Machine-learning estimates, not calculations

{"compound": "zinc-blende ZnTe", "system": "vacancy on the Zn site beside a vacancy on the Te site", "method": "estimated HSE06", "pair binding energy (v_Te(+2) + v_Zn(-2) → v_Te–v_Zn(0)) [eV]": 1.7}
{"compound": "4H-SiC", "space_group": "P63mc", "system": "Cu in place of one Si atom next to F in place of one Si atom", "method": "ML-predicted HSE06", "remark": "shallow levels aren't counted", "position of the -1/-2 level above the VBM [eV]": 2.16}
{"compound": "α-Al2O3", "system": "0 state of interstitial S", "method": "ML-predicted r2SCAN", "hopping barrier for long-range diffusion [eV]": 1.49}
{"compound": "α-quartz SiO2", "system": "first-neighbour pair formed by substitutional P on the O site and a single N atom replacing O", "method": "ML-predicted HSE06", "association energy for N_O(-1) + P_O(-1) → N_O–P_O(-2) [eV]": -0.53}
{"compound": "wurtzite ZnO", "system": "N occupying one O site and Mn at an interstitial site on neighbouring sites", "method": "surrogate HSE06", "remark": "shallow levels aren't counted", "+3/+2 ionization level above the VBM [eV]": 0.68}
{"compound": "orthorhombic Si2N2O", "system": "interstitially diffusing W in the +1 charge state", "method": "ML-predicted r2SCAN", "migration energy [eV]": 0.79}
{"compound": "TiO2", "space_group": "I41/amd", "system": "Co in interstitial configuration carrying total charge +2, anatase", "method": "ML-predicted r2SCAN", "migration barrier [eV]": 0.83}
{"compound": "β-Ga2O3", "space_group": "C2/m", "system": "one Ag atom in place of a host Ga atom in the first coordination shell of substitutional Ni on the Ga site", "method": "estimated HSE06", "binding energy evaluated at the conduction band's bottom [eV]": -0.56}
{"compound": "wurtzite GaN", "system": "first-neighbour pair formed by Li occupying one Ga site and interstitial Mn", "method": "ML-predicted HSE06", "association energy for Li_Ga(-1) + Mn_i(+2) → Li_Ga–Mn_i(+1) [eV]": 3.8}
{"compound": "bixbyite In2O3", "space_group": "Ia-3", "system": "Mg_In-Na_i pair", "method": "ML-predicted HSE06", "remark": "shallow levels aren't counted", "+1/0 ionization level above the VBM [eV]": 0.37}
{"compound": "β-Si3N4", "system": "Mn substituting for Si next to Y at a Si site", "method": "surrogate HSE06", "pair binding energy for a Fermi level at the valence band's top [eV]": 0.39}
{"compound": "ZB GaAs", "system": "P on the As site beside Na on the Ga site", "method": "surrogate HSE06", "energy released by the reaction Na_Ga(0) + P_As(0) → Na_Ga–P_As(0) [eV]": 0.45}
{"compound": "zinc-blende InP", "system": "Ni substituting for In with a single Be atom replacing In as its nearest neighbour", "method": "ML-HSE06", "association energy for Be_In(-1) + Ni_In(+1) → Be_In–Ni_In(0) [eV]": 0.32}
{"compound": "2H-MoS2", "space_group": "P63/mmc", "system": "single F interstitial paired with a single Cl atom replacing S at nearest-neighbour distance", "method": "surrogate HSE06", "remark": "shallow levels aren't counted", "0/-1 thermodynamic level below the CBM [eV]": 0.08}
{"compound": "ZnSe", "system": "Nb on Zn moving with a neighbouring V_Zn carrying total charge +1, zinc-blende", "method": "ML-predicted r2SCAN", "kinetic barrier to long-range diffusion [eV]": 1.73}
{"compound": "La2O3", "space_group": "P-3m1", "system": "migration of interstitial P, hexagonal, charge +3", "method": "ML-estimated r2SCAN", "migration barrier [eV]": 1.43}
{"compound": "monoclinic ZrO2", "space_group": "P21/c", "system": "La at a Zr site next to an O interstitial", "method": "ML-estimated HSE06", "stabilization energy of the pair in La_Zr(-1) + O_i(-2) → La_Zr–O_i(-3) [eV]": 0.16}
{"compound": "bixbyite Y2O3", "system": "Te substituting for O paired with a Co_i interstitial", "method": "ML-estimated HSE06", "binding energy (positive if they attract) (between neutral defects) [eV]": 0.46}
{"compound": "tungstenite (WS2)", "space_group": "P63/mmc", "system": "Ca_W-C_i pair", "method": "ML-HSE06", "remark": "shallow levels aren't counted", "transition level below conduction band (0/-1) [eV]": 0.17}
{"compound": "tetragonal SrTiO3", "system": "first-neighbour pair formed by Be occupying one Ti site and a single Y atom replacing Ti", "method": "estimated HSE06", "remark": "shallow levels aren't counted", "transition level for -1/-3 relative to the VBM [eV]": 1.03}
{"compound": "HfZrO4", "space_group": "Pc", "system": "N on O's site next to interstitial N, an ordered alloy", "method": "ML-estimated HSE06", "binding energy for N_O(-1) + N_i(+2) → N_O–N_i(+1) [eV]": 1.61}
{"compound": "monoclinic HfO2", "space_group": "P21/c", "system": "Re-on-Hf substitution paired with the F-on-O substitution at nearest-neighbour distance", "method": "surrogate HSE06", "remark": "shallow levels aren't counted", "transition level above valence band (+2/+1) [eV]": 3.37}
{"compound": "hafnon, HfSiO4", "system": "As_int in charge state +5", "method": "surrogate r2SCAN", "migration barrier [eV]": 1.4}
{"compound": "2H-WSe2", "space_group": "P63/mmc", "system": "complex of the H_i defect and the Si_W substitutional defect at nearest-neighbour separation", "method": "estimated HSE06", "reaction energy gain for Si_W(-2) + H_i(+1) → Si_W–H_i(-1) [eV]": 1.45}